# Predictions of a model fitted to DFT

Within ML-DFT-r2SCAN, RhPSe [Pbca] is found to have an estimated band gap of 1.1 eV.
Within ML-DFT-PBEsol, Ti₅Sb₃(114) surface [#140] is found to have a surface energy σ of 1.4 J m-2.